# Surrogate-model predictions for materials that may not exist (not first-principles results)

formula & symmetry & method & interband ε_2 at 3 eV \\
\hline
cubic lithium rhodium arsenide Li2RhAs & F-43m & ML-r2SCAN+rVV10 & 6.31 \\